ML-r²SCAN+rVV10 predicts that ZnYAsS in #166 (temperature: 300) has a mean lattice thermal conductivity with one isotope of each element at 300 K by the Boltzmann equation in r2SCAN of 4.8 W/(m K).

ML-r²SCAN+U gives FeSrLiF₆ in #19 (at 300 K) an isotopically pure lattice thermal conductivity of 1.18 W/(m K).

ML-r2SCAN meta-GGA gives Tl₅Np₂Rb₅O₁₂ in #12 (at 300 K) an isotopically pure lattice thermal conductivity of 0.92 W/(m K).

ML-r²SCAN+rVV10 predicts that CuLu₂LiSe₄ in #10 has a mean lattice thermal conductivity with one isotope of each element at 300 K by the Boltzmann equation in r2SCAN of 1.48 W/(m K).

ML-r2SCAN meta-GGA gives Bi₂EuO₄Cl in #123 (at 300 K) an isotopically pure lattice thermal conductivity of 7.1 W/(m K).

ML-r2SCAN meta-GGA predicts that Be₂Co₃O₄F₂ in #139 (at 300 K) has an isotopically pure lattice thermal conductivity of 10.5 W/(m K).

ML-r2SCAN meta-GGA predicts that CaCr2O4 in Fd-3m (temperature: 300) has a mean lattice thermal conductivity with one isotope of each element at 300 K by the Boltzmann equation in r2SCAN of 18.3 W/(m K).

ML-r²SCAN+U+rVV10 gives RuNiLaBaO₆ in #82 (at 300 K) an isotopically pure lattice thermal conductivity of 3.5 W/(m K).